Machine-learning estimates, not calculations

At the ML-predicted r2SCAN+rVV10 level, Sc5Si3(0001)/Pd(111) shows a work of separation W_sep of 4.24 J m⁻².